{"formula": "Li4ZrTe4", "sg": "I-42m", "case": "(101) surface", "xc": "ML-DFT (r2SCAN)", "surface energy γ [J/m^2]": 0.23}
{"formula": "ZrZn₂/AlGaN₂(0001̄) Schottky junction", "xc": "ML-DFT (r2SCAN)", "specific interface energy γi [J/m^2]": -0.40}
{"formula": "Li₃VSe₄", "sg": "No. 215", "case": "(1 1 0) surface", "xc": "ML-r²SCAN+rVV10", "ionisation energy [eV]": 5.26}
{"formula": "MgRhNi", "sg": "No. 129", "case": "(1 1 2) surface", "xc": "ML-DFT (r2SCAN)", "surface energy γ [J/m^2]": 1.69}
{"formula": "proustite Ag₃AsS₃(112̄0)/cubic Si(111) heterointerface", "xc": "ML-r²SCAN+rVV10 with HSE06 band edges", "VBM of Ag₃AsS₃ relative to Si [eV]": -0.22}
{"formula": "P4/mmm CuAu(001) on R-3m KNdS2(10-14)", "xc": "ML-r²SCAN+rVV10 with HSE06 band edges", "remark": "this method failed a lab check; 4f levels left out", "electron injection barrier [eV]": 0.55}
{"formula": "Ag₂CrF₆", "sg": "No. 2", "xc": "ML-hybrid DFT (HSE06)", "predicted VBM–CBM gap [eV]": 1.18}
{"formula": "ZrTi₃O₈", "sg": "No. 3", "xc": "ML-hybrid DFT (HSE06)", "predicted VBM–CBM gap [eV]": 4.26}
{"formula": "SrHf₀.₇₅Zr₀.₂₅O₃/LaSc₀.₅Ga₀.₅O₃ heterojunction, (001) orientation, at the in-plane lattice constant of SrZrO₃", "xc": "an ML model of a dielectric-dependent hybrid + spin-orbit coupling", "remark": "this method failed a lab check", "VBM of SrZr₀.₂₅Hf₀.₇₅O₃ relative to LaGa₀.₅Sc₀.₅O₃ [eV]": -0.55}
{"formula": "Ba8Li2Ta2As2O17F4", "sg": "P-1", "xc": "ML-DFT (r2SCAN)", "valence-band hole effective mass [m_0]": 9.6}
{"formula": "Sr₂InSbO₆", "sg": "No. 12", "case": "Sb_In, in the growth that favours it most", "xc": "ML-r²SCAN with HSE06 band edges", "remark": "further charges may be stable", "E_form (EF at midgap) [eV]": -1.65}
{"formula": "NaCl-type PaAs(100)/CsCl-type ErMg(100) stack", "xc": "ML-r²SCAN+rVV10", "remark": "this method failed a lab check", "work of separation [J/m^2]": 2.04}
{"formula": "TlAgCd₂Se₄", "sg": "No. 121", "case": "Pb_Tl", "xc": "ML-r²SCAN+rVV10 with HSE06 band edges", "remark": "further charges may be stable", "transition level ε(0/1-) measured from the VBM [eV]": 0.92}
{"formula": "AgSc31Se32S16", "sg": "P4/mmm", "xc": "ML-r²SCANh", "ΔEf [eV/atom]": -2.01}
{"formula": "potassium magnesium orthovanadate", "sg": "No. 148", "xc": "ML-DFT (r2SCAN)", "valence-band hole effective mass [m_0]": 8.9}
{"formula": "amorphous Nb₂₆As₁₈Te₄₆Se₁₀ (at.%)", "xc": "ML-DFT (r2SCAN)", "remark": "a learned potential made the glass", "static relative permittivity": 20.3}